Q: What does ML-r²SCAN give for an Os/SiO2 stack (remark: a learned potential made the glass)?
A: The unrelaxed work of separation is 0.82 J/m².

Q: What does ML-r²SCAN give for a crystalline WPtN2/HfO2 stack, with 2 O/nm² at the interface (remark: a learned potential made the glass)?
A: The unrelaxed work of separation is 2.76 J/m².

Q: What does ML-r²SCAN give for W3Os on amorphous HfO2 with 7 O/nm² between them (remark: a learned potential made the glass)?
A: The unrelaxed work of separation is 2.71 J/m².

Q: What does ML-r²SCAN give for a Fe3Si/Al2O3 stack, with 2 O/nm² at the interface (remark: a learned potential made the glass)?
A: The unrelaxed work of separation is 1.90 J/m².